{"formula": "Tl2SnCl6", "sg": "No. 225", "xc": "ML-r²SCAN+U+rVV10 shifted to the HSE06 gap", "optical absorption edge at 1 μm⁻¹ (direct transitions only) [eV]": 4.07}
{"formula": "ZnIn2Te2Se2", "sg": "No. 5", "xc": "ML-r²SCAN+rVV10 shifted to the HSE06 gap", "optical absorption edge at 1 μm⁻¹ (direct transitions only) [eV]": 1.75}
{"formula": "Ra3Y2O8", "sg": "No. 166", "xc": "ML-r²SCAN+U shifted to the HSE06 gap", "optical absorption edge at 1 μm⁻¹ (direct transitions only) [eV]": 4.76}
{"formula": "Sr9Br2Cl4O6", "sg": "No. 5", "xc": "ML-r²SCAN+rVV10 shifted to the HSE06 gap", "optical absorption edge at 1 μm⁻¹ (direct transitions only) [eV]": 5.11}